A fitted model's guesses for real and hypothetical materials.

Calculations on a film of V(110) on quartz-type SiO2(0001) with ML-r2SCAN+rVV10 with HSE06 band edges yield a Schottky barrier to the conduction band of 2.2 eV.
Calculations on a film of Mo(110) on Li2CO3(001) with ML-r2SCAN+rVV10 with HSE06 band edges yield a Schottky barrier to the conduction band of 3.3 eV.
With ML-r2SCAN+rVV10 with HSE06 band edges, we obtain for Pt(001) on TeO2(101) (paratellurite structure) a Schottky barrier to the conduction band of 2.1 eV.
Calculations on a film of Pb(111) on NaCl(001) with ML-r2SCAN+rVV10 with HSE06 band edges yield a Schottky barrier to the conduction band of 2.8 eV.
Calculations on a film of Pb(111) on La-ended La2SiO5(010) with ML-r2SCAN+rVV10 with HSE06 band edges yield a Schottky barrier to the conduction band of 2.4 eV.
With ML-r2SCAN+rVV10 with HSE06 band edges, we obtain for a film of Ag(001) on MgF2(100) a Schottky barrier to the conduction band of 2.2 eV.
With ML-r2SCAN+rVV10 with HSE06 band edges, we obtain for a film of Ir(111) on LaOBr(001) a Schottky barrier to the conduction band of 2.1 eV.
With ML-r2SCAN+rVV10 with HSE06 band edges, we obtain for a film of CoAl(110) on YF3(111) a Schottky barrier to the conduction band of 3.8 eV.
Calculations on NiAl(110) on ZnWO4(010) (wolframite structure) with ML-r2SCAN+rVV10 with HSE06 band edges yield a Schottky barrier to the conduction band of 0.4 eV.
With ML-r2SCAN+rVV10 with HSE06 band edges, we obtain for a film of Tl(0001) on CaWO4(001) a Schottky barrier to the conduction band of 0.8 eV.
Calculations on a film of CuPd(110) on ZrSiO4(101) with ML-r2SCAN+rVV10 with HSE06 band edges yield a Schottky barrier to the conduction band of 3.4 eV.
Calculations on a film of Pd(111) on KCl(110) with ML-r2SCAN+rVV10 with HSE06 band edges yield a Schottky barrier to the conduction band of 3.1 eV.
With ML-r2SCAN+rVV10 with HSE06 band edges, we obtain for a film of Mo(110) on α-silicon nitride-type Si3N4(0001) a Schottky barrier to the conduction band of 3.7 eV.
Calculations on a film of Rh(001) on LaInO3(010) with ML-r2SCAN+rVV10 with HSE06 band edges yield a Schottky barrier to the conduction band of 2.1 eV.
With ML-r2SCAN+rVV10 with HSE06 band edges, we obtain for a film of CuPd(110) on Ta2O5(100) a Schottky barrier to the conduction band of 0.9 eV.
Calculations on V(110) on Ga2O3(010) (β-gallia structure) with ML-r2SCAN+rVV10 with HSE06 band edges yield a Schottky barrier to the conduction band of 0.4 eV.
With ML-r2SCAN+rVV10 with HSE06 band edges, we obtain for a film of Ti(0001) on V2O5(001) a Schottky barrier to the conduction band of 0.4 eV.
With ML-r2SCAN+rVV10 with HSE06 band edges, we obtain for a film of Ag(111) on BaWO4(001) a Schottky barrier to the conduction band of 2.2 eV.
With ML-r2SCAN+rVV10 with HSE06 band edges, we obtain for a film of CuZn(110) on Na2O(110) a Schottky barrier to the conduction band of 0.8 eV.
With ML-r2SCAN+rVV10 with HSE06 band edges, we obtain for a film of Au(001) on MgTiO3(0001) a Schottky barrier to the conduction band of 3.1 eV.
With ML-r2SCAN+rVV10 with HSE06 band edges, we obtain for In(101) on ZnTiO3(10−14) (ilmenite structure) a Schottky barrier to the conduction band of 1.0 eV.
Calculations on Ir(111) on SrO-ended SrTiO3(001) (cubic perovskite structure) with ML-r2SCAN+rVV10 with HSE06 band edges yield a Schottky barrier to the conduction band of 1.8 eV.
With ML-r2SCAN+rVV10 with HSE06 band edges, we obtain for Ir(001) on BaF2(111) (fluorite structure) a Schottky barrier to the conduction band of 4.2 eV.
Calculations on a film of K(110) on LiTaO3(11−20) with ML-r2SCAN+rVV10 with HSE06 band edges yield a Schottky barrier to the conduction band of 0.3 eV.
With ML-r2SCAN+rVV10 with HSE06 band edges, we obtain for a film of CuAu(101) on ZnAl2O4(001) a Schottky barrier to the conduction band of 2.8 eV.
With ML-r2SCAN+rVV10 with HSE06 band edges, we obtain for a film of Re(0001) on NaCl(110) a Schottky barrier to the conduction band of 2.5 eV.
Calculations on Ru(0001) on YAlO3(001) (orthorhombic perovskite structure) with ML-r2SCAN+rVV10 with HSE06 band edges yield a Schottky barrier to the conduction band of 3.5 eV.
With ML-r2SCAN+rVV10 with HSE06 band edges, we obtain for Pt(001) on LiGaO2(100) (β-NaFeO2 structure) a Schottky barrier to the conduction band of 2.2 eV.
Calculations on a film of Ni(111) on Nb2O5(100) with ML-r2SCAN+rVV10 with HSE06 band edges yield a Schottky barrier to the conduction band of 0.5 eV.
With ML-r2SCAN+rVV10 with HSE06 band edges, we obtain for Os(0001) on SrO-ended SrTiO3(001) (cubic perovskite structure) a Schottky barrier to the conduction band of 1.7 eV.
Calculations on a film of Rh(111) on K-ended KMgF3(001) with ML-r2SCAN+rVV10 with HSE06 band edges yield a Schottky barrier to the conduction band of 5.8 eV.
Calculations on a film of TiN(001) on baddeleyite-type ZrO2(001) with ML-r2SCAN+rVV10 with HSE06 band edges yield a Schottky barrier to the conduction band of 0.9 eV.